Task: estimate the ML-r²SCAN result for tetragonal Ca5Sb2Sc in I4/mcm, No. 140.
Answer: R at λ = 550 nm 32.9 %

Task: estimate the ML-r²SCAN result for orthorhombic NiAsSe in Immm, No. 71.
Answer: R at λ = 550 nm 53.2 %

Task: estimate the ML-r²SCAN result for tetragonal intermetallic ScMg2Zr in P4mm, No. 99.
Answer: R at λ = 550 nm 62.6 %

Q: What does ML-r²SCAN give for tetragonal intermetallic Nb5W4Al in P4/mmm, No. 123?
A: The R at λ = 550 nm is 58.4 %.

Task: estimate the ML-r²SCAN result for monoclinic hafnium zirconium iron silicide HfZrFeSi in P21/c, No. 14.
Answer: R at λ = 550 nm 50.6 %

Q: What does ML-r²SCAN give for tetragonal intermetallic AgZn6Tl in P4/mmm, No. 123?
A: The R at λ = 550 nm is 83.4 %.

Q: What does ML-r²SCAN give for La2YSi2 in Cmmm?
A: The R at λ = 550 nm is 49.0 %.

Task: estimate the ML-r²SCAN result for La2Pd4TeP3 in P-4m2.
Answer: R at λ = 550 nm 44.0 %

Q: What does ML-r²SCAN give for tetragonal intermetallic Zr6Nb3NiAg2 in P4/mmm, No. 123?
A: The R at λ = 550 nm is 57.8 %.

Task: estimate the ML-r²SCAN result for Hf6Mo5Ge in Immm.
Answer: R at λ = 550 nm 49.6 %

Task: estimate the ML-r²SCAN result for hexagonal intermetallic BaAg4Al6 in P-6m2, No. 187.
Answer: R at λ = 550 nm 64.6 %

Task: estimate the ML-r²SCAN result for Y3SnNi2 in P4/mmm.
Answer: R at λ = 550 nm 46.4 %